Q: What does ML-r²SCAN with spin–orbit coupling give for Ag1 Cs2 F6 Y1 (Fm$\bar{3}$m)?
A: The SOC-corrected r2SCAN band gap is 3.81 eV.

Q: What does ML-r²SCAN give for Ca2 Pt2 Si1 Zr1 (Ibam)?
A: The v$_m$ is 2.31 km s⁻¹.

Q: What does ML-r²SCAN give for Ga2 Y3 Zn3 (Cmcm)?
A: The imaginary part of the interband dielectric function at 1.5 eV is 24.3.

Q: What does ML-r²SCAN give for Sc2 Ta3 V2 Zr2 (P$\bar{3}$m1)?
A: The Re(ε) at 633 nm is -2.3.

Q: What does ML-r²SCAN+rVV10 give for Pt3 Sn4 (R$\bar{3}$m)?
A: The imaginary part of the interband dielectric function at 0.75 eV is 35.7.

Task: estimate the ML-r²SCAN result for Ce3Y5N8 (R-3m).
Answer: smallest principal plasma frequency 2.70 eV

Task: estimate the ML-r²SCAN result for Fe6 Ge9 Sc6 Zn7 (Pmmn).
Answer: imaginary part of the interband dielectric function at 1.5 eV 24.8

Task: estimate the ML-r²SCAN+rVV10 result for MgC$_2$N$_2$H$_4$S (P$\bar{1}$).
Answer: electron density-of-states effective mass 3.1 mₑ